# Machine-learning estimates for materials that may not exist

amorphous TaW (atomic ratio Ta:W = 63:37) by ML-DFT-r2SCAN (remark: a learned potential made the glass) => formation energy 0.24 eV/atom
amorphous Si34.1La6.5O22N37.4 by ML-r²SCAN+rVV10 (remark: a learned potential made the glass) => formation energy -1.86 eV/atom
amorphous Zr21.4Y12.1La2.1O64.3 by ML-r²SCAN+rVV10 (remark: a learned potential made the glass) => formation energy -3.76 eV/atom
amorphous Al17.7P13.5Mg4.3O64.5 by ML-r²SCAN+rVV10 (remark: a learned potential made the glass) => formation energy -2.90 eV/atom
amorphous In35Sn22Sb4Se39 by ML-r²SCAN+rVV10 (remark: a learned potential made the glass) => formation energy -0.31 eV/atom
amorphous Si19.5Al16.6O63.9 by ML-r²SCAN+rVV10 (remark: a learned potential made the glass) => formation energy -3.04 eV/atom
amorphous Pd42Zn34Si24 oxide by ML-r²SCAN+rVV10 (remark: a learned potential made the glass) => formation energy -1.78 eV/atom
amorphous GaGeTeSe (atomic ratio Ga:Ge:Te:Se = 5:16:51:28) by ML-r²SCAN+rVV10 (remark: a learned potential made the glass) => formation energy -0.07 eV/atom